A machine-learned model estimated all of the following values to approximate the stated functional; they are not calculations or measurements. Some random noise has been added.

Going by ML-HSE, the binding energy Eb (energy released on pairing) for neutral pair from neutral constituents for a defect pair of interstitial palladium and interstitial aluminum (Pd(i)–Al(i)) in β-silicon nitride should be 2.0 eV.
Modelling the ($\mathrm{H_{i}}$ + $\mathrm{Li_{i}}$) complex in anatase TiO$_2$ (I4$_1$/amd) with ML-HSE, one finds that the binding energy of the complex for neutral pair from neutral constituents (energy cost of separating the pair) is 0.9 eV.
What does ML-r²SCAN+rVV10 give for the work of separation after relaxation of the Ti(0001)/HfC(001) (rock salt type) boundary decorated with 2.8e14 C atoms per square centimetre (remark: this method has passed no lab check, and failed one on pairs that react)? 3.39 J/m².
The short answer is that the ML-HSE binding energy (positive if they attract) (between neutral defects) for a H_i-Pd_i pair in BN (F-43m) is 3.3 eV.
In ML-r²SCAN+rVV10, the relaxed separation energy per unit area associated with Ir(111) deposited over S at 9.2 atoms per nm² on ZnAl<sub>2</sub>O<sub>4</sub>(001) (spinel type) (remark: this method failed a lab check: a work of adhesion's change between two substrates) is 0.3 J/m².
In the ML-r²SCAN+rVV10 description of the Ir(001)/Nb<sub>2</sub>C(01-11) (anti-CdI2 type) stack with 2.3 Cr atoms per square nanometre between the layers (remark: this method has passed no lab check, and failed one on pairs that react), the relaxed work of separation (impurity left on the energetically preferred surface) is 5.0 J/m².
The short answer is that the ML-HSE E_bind (neutral defects, positive if bound) for Y-site Ru complexed with Li in an interstitial position in cubic yttrium sesquioxide (Ia-3) is 1.2 eV.
For a V_O-Nᵢ pair in zircon-type ZrSiO₄, the complex binding energy (> 0 is attractive) for neutral defects at the ML-HSE level of theory is 7.1 eV.
